Values estimated by a neural network for materials that may not exist (not simulated directly).

ML-r2SCAN+rVV10 run on I-42d SiO2(100) on P-6m2 ZrTe(11-20) (remark: this method failed a lab check) finished: work of separation = 2.03 J m⁻²
ML-r2SCAN run on Ru (space group Im-3m), dilute Ag solute finished: solution energy referenced to the solute's elemental chemical potential = 1.76 eV
ML-r2SCAN+rVV10 run on non-crystalline tungsten aluminum oxynitride (Al/(W+Al) = 0.32, N/(N+O) = 0.24) (remark: a learned potential made the glass) finished: modulus of elasticity in tension = 82 GPa
ML-r2SCAN with HSE06's shift run on non-crystalline Sb₀.₄₃Te₀.₃₅Se₀.₂₂ (remark: a learned potential made the glass; this method failed a lab check) finished: predicted Tauc gap energy E_T = 0.79 eV
ML-r2SCAN run on Ru₂Sc₃Si₃ (space group Cmcm, no. 63) finished: predicted electronic band gap = 0.00 eV
ML-r2SCAN run on Mo3Mg2Si4 (space group C2), (001) surface finished: E_ads(F) from r2SCAN = -1.85 eV
ML-RPBE run on PdMn₅Te₈ (space group P2, no. 3), (100) face finished: RPBE adsorption energy of O = 1.24 eV
an ML model of the study of a defect (r2SCAN, against HSE06's band edges, with one trapped carrier's self-interaction removed) run on SnHf₃O₈ (space group P2/c, no. 13), substitutional Zn impurity at the Sn site (Zn_Sn) (remark: further charges may be stable) finished: ΔH_f of the defect at E_F = E_VBM + E_g/2 in its most favorable growth limit = 0.81 eV
ML-r2SCAN run on TaSn₂₂EuO₄₈ (space group Cmm2, no. 35) finished: incompressibility = 207 GPa
ML-r2SCAN0 run on La4Ca3O9 (space group Cm) (remark: without LO-TO splitting) finished: highest Γ-point phonon frequency = 580 1/cm
ML-r2SCAN run on SrGa2Cu6 (space group P6/mmm), (11-21) surface finished: workfunction = 3.70 eV
ML-r2SCAN, from the Fermi surface run on Nb3Co2Si (space group Fd-3m) finished: average Drude plasma frequency = 1.67 eV
ML-HSE06 run on Li₃BS₃ (space group Pnma, no. 62), substitutional N impurity at the S site (N_S) (remark: further charges may be stable) finished: (+1/0) defect level above the top of the valence band = 0.90 eV
ML-r2SCAN+rVV10 run on orthorhombic PbBi₂S₄(001)/tetragonal Ga₂AsP(100) [zincblende (110)] (remark: this method failed a lab check) finished: work of separation = 0.75 J m⁻²
an ML model of a dielectric-dependent hybrid+SOC run on interface of YInO₃ with BaTiO₃ (substrate: SrTiO₃(001)) (remark: this method failed a lab check) finished: electron barrier from the first layer into the second layer = -1.64 eV
ML-HSE06 run on Bi₃NaF₁₀ (space group P6₃, no. 173) finished: electronic part of the relative permittivity (ε_el) = 2.96
ML-r2SCAN with HSE06 band edges run on Ba(N3)2 (space group P21/m), C on N's site (remark: further charges may be stable) finished: (0/-1) defect level above the top of the valence band = 1.80 eV
ML-r2SCAN run on SnPt₂Tb₂ (space group P4/mbm, no. 127), (201) face finished: surface energy = 1.11 J m⁻²
ML-r2SCAN run on CaGaCu₃AsIr (space group C2/m, no. 12) finished: heat of formation = -0.37 eV/atom
ML-r2SCAN with hybrid band edges run on amorphous Al0.5Pr0.5O1.29N0.14 on GaN (remark: a learned potential made the glass; this method failed a lab check; 4f levels left out) finished: conduction band offset (insulator minus the semiconductor) = 1.79 eV
ML-r2SCAN+rVV10 run on Sn₃Zr₅Si (space group P6₃/mcm, no. 193) finished: heat of formation = -0.80 eV/atom
ML-r2SCAN run on ordered NaHfTe₁.₅Se₀.₅ (space group R3̄m, no. 166) finished: ħω_p = 2.39 eV
ML-r2SCAN run on amorphous SiO2/HfO2 with an oxide layer of 50% Al and 50% Mo (remark: a learned potential made the glass; this method failed a lab check; the HfO2 is largely crystalline) finished: threshold voltage shift = 0.028 V
ML-HSE06+SOC run on interface of Hg₀.₆₈₇₅Cd₀.₀₆₂₅Mg₀.₂₅S₀.₆₈₇₅Te₀.₃₁₂₅ with AlAs₀.₃₁₂₅Sb₀.₆₈₇₅ (substrate: In₀.₈₂Al₀.₁₈As(001)) (remark: this method failed a lab check) finished: hole barrier from the first layer into the second layer = -0.51 eV
ML-r2SCAN run on SiGe(001)–CaGe interface finished: interface energy per unit area = 0.54 J m⁻²
ML-r2SCAN+rVV10 run on MgTe (space group P6₃mc, no. 186), (101̄0) face, from the bulk band edges finished: ionization potential (IP) = 6.25 eV
ML-r2SCAN+rVV10 run on B₂Pd₂O₅ (space group P4₂/m, no. 84), (100) face finished: ionization potential (IP) = 6.22 eV
ML-HSE06 run on In₂Sr₃P₄ (space group Pnnm, no. 58), substitutional Pd impurity at the P site (Pd_P) (remark: further charges may be stable) finished: (0/-1) defect level above the top of the valence band = 0.74 eV
ML-r2SCAN+rVV10 run on interface between Sn(100) and IrO₂(110) (remark: this method failed a lab check) finished: work of separation = 2.27 J m⁻²
ML-r2SCAN run on Si-doped hcp-Co at 400 K finished: Gibbs free energy of grain boundary segregation = -0.28 eV
ML-r2SCAN with HSE06 band edges run on Ni3Sn4 on β-Ga2O3(010) (remark: this method failed a lab check) finished: n-type SBH = 0.95 eV
ML-r2SCAN run on InGaAs₂(001)–NbPd₃ interface finished: interface energy per unit area = 0.55 J m⁻²